Learned estimates of DFT results for possibly hypothetical materials (not first-principles results).

Cmcm NiB(010) on R3m CsGeI3(11-20) was studied in ML-r2SCAN+rVV10 (remark: this method failed a lab check), where its work of separation equals 0.4 J/m².
Within ML-r2SCAN, amorphous Ga35Y33W16La16 oxide (remark: a learned potential made the glass) is found to have a static dielectric constant of 17.
the orthorhombic PtF4(100)/rhombohedral BiFeO3(11-20) heterointerface was studied in ML-r2SCAN+rVV10 with HSE06 band edges, where its valence offset (film less substrate) equals -0.6 eV.
Within ML-HSEsol, PbMg8Hg7Se8O8 in Cm, No. 8 is found to have an estimated band gap of 0.9 eV.
Within ML-r2SCAN, a-Al2O3 covered by Ca3Y (remark: a learned potential made the glass) is found to have a unrelaxed work of separation of 3.2 J/m².
Within ML-r2SCAN, amorphous As51Se34S15 (remark: a learned potential made the glass) is found to have a static dielectric constant of 11.
Cs4CdAs2 in R-3m, No. 166 was studied in ML-r2SCAN+rVV10, where its hole mass equals 1.7 m_e.
Within ML-r2SCAN+rVV10, Cu2As2Se5 in C2/m, No. 12 is found to have a plasma frequency of 2.1 eV.